Formula & Space group & Theory & Splitting between the lowest and second-lowest conduction bands [eV] \\
\hline
caesium tellurate & Pnma & ML-r2SCAN & 0.4 \\
LiDy2TlSiO7 & Pnma & ML-r2SCAN & 0.4 \\
Ca5P2OTe & Cmc2_1 & ML-r2SCAN & 0.2 \\
C36H26Sn8 & P-1 & ML-r2SCAN+rVV10 & 0.2 \\